Predictions of a model fitted to DFT for materials that may not exist

With ML-r2SCAN meta-GGA, we obtain for a-Al2O3 with a Be3Tl overlayer, with 7 interfacial O atoms per nm² (remark: a learned potential made the glass) an unrelaxed W_ad of 3.0 J m⁻².